Machine-learning estimates, not calculations

baddeleyite (zirconium oxide), defect pair of a Ti dopant on a Zr site and a Ti dopant on a Zr site by surrogate HSE06 => pair binding energy (Ti_Zr^1- + Ti_Zr^0 -> (Ti_Zr–Ti_Zr)^1-, energy released on pairing) 0.14 eV
theta-aluminium oxide, defect pair of a W dopant on an Al site and an In dopant on an Al site by ML-HSE06 => pair binding energy (In_Al^0 + W_Al^3+ -> (In_Al–W_Al)^3+, energy released on pairing) -0.06 eV
monoclinic hafnium zirconate (HfZrO4) (space group #7), defect pair of an I dopant on an O site and a B dopant on a Zr site, ordered alloy phase by estimated HSE06 => pair binding energy (EF = Ev + Eg/2, energy released on pairing) 2.31 eV
orthorhombic hafnium dioxide (HfO2) (space group #29), migration of the Cu interstitial, polar orthorhombic, 1- charge state by estimated r2SCAN => migration barrier 1.15 eV
bixbyite indium sesquioxide, defect pair of a Sc dopant on an In site and a Be dopant on an In site by estimated HSE06 => pair binding energy (Be_In^1+ + Sc_In^1+ -> (Be_In–Sc_In)^2+, energy released on pairing) 0.41 eV
cubic carborundum (SiC) (space group #216), migration of the I_C–V_C pair, 3C, 2- charge state by ML-estimated r2SCAN => migration barrier 4.57 eV
tetragonal SrTiO3 (space group I4/mcm), C on Ti's site next to a vacancy of Ti by estimated HSE06 => pair binding energy (neutral defects, energy released on pairing) 0.56 eV
quartz (silicon(IV) oxide) (space group #154), defect pair of a Si monovacancy and a Re dopant on a Si site by surrogate HSE06 => pair binding energy (Re_Si^1+ + V_Si^2- -> (Re_Si–V_Si)^1-, energy released on pairing) 4.8 eV
cubic germanium (Ge) (space group #227), migration of the Sb_Ge–V_Ge pair, diamond-cubic, neutral charge state by estimated r2SCAN => migration barrier 0.94 eV
wurtzite aluminium nitride, defect pair of a S dopant on a N site and a Mo dopant on an Al site by ML-HSE06 (remark: shallow levels aren't counted) => acceptor ionization energy (0/1−) 4.94 eV
diamond cubic Si (space group Fd-3m), K on Si's site next to P on Si's site by estimated HSE06 => pair binding energy (K_Si^0 + P_Si^1+ -> (K_Si–P_Si)^1+, energy released on pairing) 1.14 eV
GeO2 (space group P42/mnm), vanadium migration by the interstitial mechanism, rutile, charge +4 by ML-predicted r2SCAN => migration barrier 0.97 eV
wurtzite gallium mononitride, defect pair of a Sc dopant on a Ga site and a Hf dopant on a Ga site by ML-HSE06 => pair binding energy (EF = Ev + Eg/2, energy released on pairing) 0.1 eV
zinc-blende gallium monoarsenide, defect pair of the Fe interstitial and a Cd dopant on a Ga site by ML-estimated HSE06 (remark: shallow levels aren't counted) => acceptor ionization energy (0/1−) 1.09 eV
cubic gallium monophosphide (GaP) (space group #216), migration of the N interstitial, zinc-blende, 1+ charge state by surrogate r2SCAN => migration barrier 1.46 eV
SnO2 (space group P42/mnm), N migration by the interstitial mechanism, rutile, charge -3 by ML-estimated HSE06 => migration barrier 1.42 eV